Estimates for ideal, clean interfaces

interface between iridium(111) and zinc oxide (112̄0) by ML-r²SCAN+rVV10 (remark: this method failed a lab check: a work of adhesion's change between two substrates) -> W_sep 1.5 J/m2
rhombohedral cesium oxide (0001) grown on cubic indium arsenide (111)A by ML-r²SCAN+rVV10 -> W_sep 0.4 J/m2
Pm-3m BaMoO3(100) on Pnma TiB(210) by ML-r²SCAN+rVV10 -> W_sep 3.3 J/m2
tetragonal molybdenum dioxide (001) grown on 3C-Ag(111) by ML-r²SCAN+rVV10 -> W_sep 1.3 J/m2
titanium disilicide (010) (Fddd) grown on tetragonal lanthanum oxyfluoride (100) by ML-r²SCAN+rVV10 (remark: this method failed a lab check: work of separation) -> W_sep 1 J/m2
4H-CdBr₂(0001) [4H polytype] grown on orthorhombic AlO₂H(100) by ML-r²SCAN+rVV10 -> W_sep 0.2 J/m2
tetragonal copper dialuminide (211) grown on CaF2-type nickel disilicide (111) by ML-r²SCAN+rVV10 -> W_sep 2.2 J/m2
tetragonal dihafnium silicide (001) grown on cubic boron phosphide (110) by ML-r²SCAN+rVV10 (remark: this method failed a lab check: work of separation) -> W_sep 3.5 J/m2
Pt3Sn(111) on RuO2(101) (rutile structure) by ML-r²SCAN+rVV10 (remark: this method has passed no lab check, and failed one on pairs that react) -> W_sep 1.7 J/m2
cubic LaPd₃(100) grown on tetragonal FeNi(101) by ML-r²SCAN+rVV10 -> W_sep 3.3 J/m2
tetragonal ditungsten boride (101) grown on orthorhombic platinum silicide (101) by ML-r²SCAN+rVV10 -> W_sep 3.9 J/m2
cubic calcium telluride (100) grown on cubic cesium tellurium chloride (100) by ML-r²SCAN+rVV10 -> W_sep 0.2 J/m2
Fm-3m Al(100) on P63/mmc TlInS2(0001) by ML-r²SCAN+rVV10 (remark: this method failed a lab check: work of separation) -> W_sep 0.3 J/m2
orthorhombic K₂PtS₂(001) grown on tetragonal silver pertechnetate (001) by ML-r²SCAN+rVV10 -> W_sep 0.4 J/m2
C11b TaNi₂(001) grown on orthorhombic Pd₃Te₂(010) by ML-r²SCAN+rVV10 -> W_sep 3.2 J/m2
B2 YbIn(110) grown on cubic lead sulfide (110) by ML-r²SCAN+rVV10 (remark: this method failed a lab check: work of separation) -> W_sep 1.5 J/m2
cubic titanium nitride (100) grown on orthorhombic barium zinc fluoride (110) by ML-r²SCAN+rVV10 (remark: this method failed a lab check: work of separation) -> W_sep 1 J/m2
tetragonal niobium arsenide (103) grown on hexagonal molybdenum phosphide (0001) by ML-r²SCAN+rVV10 -> W_sep 3.8 J/m2
hexagonal tungsten diselenide (0001) grown on tetragonal bismuth oxychloride (001) by ML-r²SCAN+rVV10 -> W_sep 0.3 J/m2
hexagonal Zr₅Al₃C(101̄0) grown on anti-ThCr2Si2-type Gd₂BiO₂(001) by ML-r²SCAN+rVV10 -> W_sep 2.5 J/m2
hexagonal hafnium diboride (112̄0) grown on hexagonal tungsten mononitride (101̄0) by ML-r²SCAN+rVV10 -> W_sep 2.5 J/m2
Fd-3m MgCu2(111) on P-4m2 AlInAs2(001) [zincblende (100)] by ML-r²SCAN+rVV10 (remark: this method failed a lab check: work of separation) -> W_sep 1.6 J/m2
orthorhombic palladium monosilicide (101) grown on monoclinic neodymium phosphate (010) by ML-r²SCAN+rVV10 (remark: this method failed a lab check: work of separation) -> W_sep 0.5 J/m2
Fm-3m BaO(100) on P-3m1 La2O3(0001) by ML-r²SCAN+rVV10 -> W_sep 0.7 J/m2